BiCr3Y3Se5 (C2/m) was studied in ML-r2SCAN meta-GGA, where its K0 equals 60 GPa.
Within ML-r2SCAN meta-GGA, Ir4Ni2Sr2CsGe2Si2Te2 (I4/mmm) is found to have a modulus of elasticity in shear of 40.8 GPa.
WSSe monolayer (S side down) in contact with Au (110) was studied in ML-r2SCAN+rVV10, where its work of adhesion W_adh for rigid separation equals 0.76 J/m^2.
Within ML-r2SCAN with HSE06 band edges, P on the Ge site in Ge2ON2 (Cmc2_1) (remark: further charges may be stable) is found to have a (0/+) donor level above the valence band of 4.13 eV.
Within ML-r2SCAN with HSE06 band edges, YIr2/6H-SiC (000-1) (remark: this method failed a lab check) is found to have a Schottky barrier height for electrons of 0.99 eV.
Within ML-r2SCAN meta-GGA, Tl and La on each other's sites in LaTlOSe (P4/nmm) (charge: 0) is found to have a close anti-site pair energy of 2.36 eV.
Within ML-HSE06 hybrid DFT, Rh on the As site in BiIr2Ti2As (Pm) (remark: further charges may be stable) is found to have a (-/0) acceptor level above the valence band of 0.34 eV.
a-Ga–As–Sb–Te (6 at.% Ga, 25 at.% As, 11 at.% Sb and 58 at.% Te) was studied in an ML model of a learned potential, where its mass density (ρ) equals 5.57 g/cm3.
RhPdIr2 (Fm-3m) was studied in ML-r2SCAN meta-GGA, where its unscreened plasma frequency equals 7.72 eV.
Within ML-r2SCAN+D3, amorphous As47Si18Se24Te11 (remark: a learned potential made the glass) is found to have a formation energy of -0.04 eV atom⁻¹.
Within ML-r2SCAN+rVV10, TiZnNa2Se4 (I-42m) is found to have an estimated band-gap energy of 1.61 eV.
Within ML-r2SCAN+rVV10, Ca (001) on a TiSi2 (010) (C54 structure) substrate (remark: this method failed a lab check) is found to have a work of separation of 1.84 J/m^2.